{"formula": "Zr8Ga2CoSi", "sg": "P4/mcc", "xc": "ML-r²SCAN", "interband imaginary permittivity ε″ at 1.25 eV": 30}